Estimates only: a machine-learned model predicted what each named method would give, and no value below is a calculation or measurement. Some random noise has been added.

Going by ML-predicted HSE06, the binding energy (neutral defects, isolated defects minus complex) for a bromine dopant on a germanium site neighboring a scandium dopant on a germanium site in zinc-blende Si₀.₅Ge₀.₅ (F4̄3m, #216, ordered alloy) should be 1.14 eV.
The table lists the ML-predicted r²SCAN segregation energy for substitutional selenium on the Ge site at the Ge(110) face beneath a layer of ZrNi2Ga (remark: an idealized interface) as about -3.56 eV.
In this work, the interfacial work of separation (both surfaces relaxed, impurity retained by the one that binds it more strongly) for Cu2O(111) coated with CuAu(101), with fluorine at an areal density of 7.5 nm^-2 at the boundary (remark: not checked against measurements) at the ML-predicted r²SCAN level is 0.6 J m⁻².
In this work, the binding energy of the complex (neutral pair from neutral constituents, > 0 is attractive) for a pair made of a substitutional Fe impurity at the B site and a substitutional C impurity at the As site in cubic boron arsenide (F-43m) at the ML-predicted HSE06 level is 1.6 eV.
Entry for Mo on Sr's site next to S on O's site in tetragonal SrTiO3 (I4/mcm): ML-predicted HSE06 complex binding energy for neutral defects (positive = bound) = 1.2 eV.
Note on the nickel–fluorine complex (Ni_Ge–Fᵢ) in zinc-blende SiGe (atomically ordered alloy): binding energy E_b (energy cost of separating the pair) for neutral defects with ML-predicted HSE06 is about 0.7 eV.
Entry for the interface between Rh(001) and AlF3(10-10) containing 1.4e15 carbon atoms per square centimetre (remark: not checked against measurements): ML-predicted r²SCAN work of separation (relaxed separated slabs minus the joined interface, per unit area, with the impurity on its preferred side) = 0.08 J m⁻².
Using ML-predicted HSE06, we find that the defect binding energy (pair and separate parts all uncharged, positive means bound) for the hydrogen adatom adjacent to tellurium substituting for Se in single-layer WSe2 is -0.6 eV.
What does ML-predicted r²SCAN+rVV10 give for the impurity-modified work of separation of Sn(100)/SnO2(101) with magnesium at a coverage of 0.42 ML between film and substrate (remark: this method failed a lab check: a work of adhesion's change between two substrates)? 0.5 J m⁻².
For the Pb(001)/Ti-terminated Ti2AlC(0001) interface after the addition of 1.0e15 oxygen atoms per square centimetre (remark: not checked against measurements), the relaxed separation energy per unit area at the ML-predicted r²SCAN level of theory is 0.3 J m⁻².
The entry for a complex of substitutional tellurium on the S site and an added tungsten atom on top of the layer at nearest-neighbour separation in single-layer WS2 records the ML-predicted HSE06 neutral complex binding energy as about 0.34 eV.
In the case of one lithium atom in an interstitial position held at the AlV complex in Si, the interstitial detachment energy (cost of moving the added interstitial far from the cluster, all species neutral) from ML-predicted HSE06 is about 1.3 eV.
Entry for Mo$_{\mathrm{i}}$-Ti$_{\mathrm{Zr}}$ in baddeleyite (ZrO$_{2}$): ML-predicted HSE06 binding energy (positive if they attract) (between neutral defects) = 1.6 eV.
For reference, the ML-predicted HSE06 pairing energy (neutral pair from neutral constituents, isolated defects minus complex) for Ta replacing Si complexed with a S interstitial in zinc-blende SiGe (an ordered alloy) is 2.7 eV.
For arsenic on the Si sublattice at the Si(111) face beneath a layer of LaGe (remark: an idealized interface), ML-predicted r²SCAN gives the segregation energy per dopant atom as about -1.2 eV.
